AgHg2InSe4 in Cm by ML-r²SCAN+rVV10 -> formation energy -0.3 eV per atom
monoclinic LiCaYN4O3 in C2, No. 5 by ML-r²SCAN and HSE06 -> electronic permittivity 3.2
gallium-germanium-arsenic glass (43 at.% Ga, 47 at.% Ge and 10 at.% As) by ML-r²SCAN (remark: a learned potential made the glass) -> static dielectric constant 20
Cr2P4O13 in P21/c, (010) surface, from the bulk band edges by ML-HSE -> ionization energy 8.7 eV
hexagonal Sn2TlO2N in P63mc, No. 186 by ML-HSE06 with spin-orbit coupling where it matters, over all directions -> electron effective mass 0.4 electron masses
NaAlH4 in Pnc2, (010) surface by ML-r²SCAN -> ionization energy 6.0 eV
Hf16.1Ta7.5Si4.9Al4.3O67.2 glass by ML-r²SCAN+rVV10 (remark: a learned potential made the glass) -> density 7.3 g/cm³
tetragonal BiSbPd10Au4(112) in I4/mmm, No. 139 by ML-r²SCAN -> work function 4.7 eV
V3WMn2 in P4/mmm by ML-r²SCAN -> plasma frequency 3.9 eV
triclinic GeW2O8(11-1) in P-1, No. 2, from the bulk band edges by ML-r²SCAN -> ionization energy 9.1 eV
crystalline Hf3NbAu4 on amorphous HfSiO4 with 7 O/nm² between them by ML-r²SCAN (remark: a learned potential made the glass; this method failed a lab check) -> effective work function 4.5 eV
Ba2GaTaO6 in Fm-3m by ML-r²SCAN (remark: without LO-TO splitting) -> highest zone-center phonon 796 cm⁻¹
rhombohedral CaNiRh2Ga4(01-12) in R-3m, No. 166 by ML-r²SCAN -> work function 3.9 eV
tetragonal RhAl8 in I4/mmm, No. 139 by ML-r²SCAN, quasi-harmonic to first order -> mean linear thermal expansion at 300 K by r2SCAN 15 10⁻⁶/K
orthorhombic Mn4HfN5(001) in Immm, No. 71 by ML-BEEF-vdW, on RPBE's structures -> adsorption energy of O by BEEF-vdW 0.7 eV
zinc-blende AlSb(110) grown on tetragonal Ga2AsP(100) [zincblende (110)] by ML-r²SCAN+rVV10 with HSE06 band edges -> valence offset (film less substrate) 0.1 eV
amorphous SiO2/HfO2 with an oxide layer of 50% Ce and 50% Dy by ML-r²SCAN (remark: a learned potential made the glass; this method failed a lab check; the HfO2 is largely crystalline) -> threshold shift -0.44 V
YZr15O12N13 in R3 by ML-r²SCAN -> static dielectric constant 27
orthorhombic La5Cd3Cu2P5O5 in Pna21, No. 33, O antisite on the P site, growth conditions giving the lowest defect formation energy by ML-r²SCAN with HSE06 band edges (remark: further charges may be stable) -> formation energy with Fermi level in mid gap 1.8 eV
WHf on amorphous HfO2 by ML-r²SCAN (remark: a learned potential made the glass; this method failed a lab check) -> effective work function 3.5 eV
tetragonal InZn5Al2 in I4/mmm, No. 139, single Al ↔ Zn site swap, charge: 0 by ML-r²SCAN -> energy to exchange two nearby atoms -0.1 eV
tetragonal Ti3Co2In in P4/mmm, No. 123 by ML-r²SCAN -> estimated band gap 0.0 eV
Sc3Au on amorphous ZrO2 with 2 O/nm² between them by ML-r²SCAN (remark: a learned potential made the glass) -> unrelaxed work of separation 4.7 J/m²
Te21.5Zr6.3Ta3.6La1.7O67 glass by ML-r²SCAN (remark: a learned potential made the glass) -> static dielectric constant 20